Estimates, from a fitted model

# ML-estimated hardness H [GPa]; ML-estimated average volume per atom [Å³]; ML-estimated Debye θ [K]; ML-estimated formation enthalpy [eV/atom]; ML-estimated elastic modulus [gigapascals]
hexagonal LiTbSi (#189) | 4.74, 20, 388, -0.64, 117
K₉CoTe₆ | 0.78, 39, 154, -1.05, 19.9
Mg₁.₇₉Zn₀.₂₁Si | 5.6, 21, 535, -0.22, 107
Zn0.99Cu1.862Si0.74Ge0.28Au0.098Se4 | 3.10, 21, 263, -0.48, 74
orthorhombic GaBW (#63) | 12.4, 11.8, 467, -0.22, 340
Pt₀.₆₇Rh₀.₃₃ | 0.82, 14.6, 310, 0.01, 246
Cu₁.₃Pd₀.₇ | 2.70, 12.8, 305, -0.12, 131
tetragonal CaTi (#129) | 0.78, 28, 273, 0.06, 43.1
Si2Ge2Mo3C3 | 8.7, 12.8, 503, -0.13, 270
Gd₅Ge₂P₂ | 4.41, 24, 266, -1.25, 103
strontium magnesium tantalate (Sr₃MgTa₂O₉) | 11.5, 12.8, 453, -3.34, 218
TeMn₃.₇₅Fe₀.₂₅Al₈ | 6.1, 15.5, 443, -0.30, 153
SrMnO₂ | 5.3, 14.1, 414, -2.56, 133
LaAuC5 | 6.1, 16.2, 267, 0.05, 77
TiSb₀.₇P₁.₃ | 6.6, 16.9, 448, -0.75, 181
OsB₁.₂P₀.₈ | 17.1, 11.0, 445, -0.32, 325
B₁₂Te | 29.3, 8.9, 944, -0.13, 356
Ga₀.₁Y₀.₉AgAl₃ | 4.62, 19.0, 404, -0.43, 132
ErFeC₂ | 9.2, 11.9, 452, -0.38, 220
PrTbYbLuErNi5 | 3.15, 20, 207, -0.39, 76
Fe₀.₉₉Ni₀.₀₁As | 5.1, 13.8, 415, -0.24, 191
CsIn₄Te₆ | 1.39, 37, 133, -0.56, 25.6
S2Te | 0.96, 26, 177, 0.00, 30.1
Ca₃Cu₃NiGe₉C | 5.2, 17.5, 328, -0.30, 109
Cs₆CdO₄ | 1.37, 28, 132, -1.29, 23.3
trigonal Ti₀.₀₈Ge₀.₉₂S₂ (#164) | 2.11, 24, 238, -0.49, 34.5
TaMo | 4.24, 16.6, 323, -0.19, 229
Re₁.₈Cr₀.₂C | 20.4, 11.5, 446, -0.08, 475
Ba₀.₉₆Ca₀.₀₄Fe₂As₂ | 3.43, 20, 294, -0.63, 97
hexagonal Nb₂NiSn (#194) | 6.8, 17.0, 300, -0.28, 173
Ag₃PO₃ | 2.65, 14.0, 196, -1.19, 38.8
BaNdCuO3 | 5.1, 17.7, 289, -2.69, 90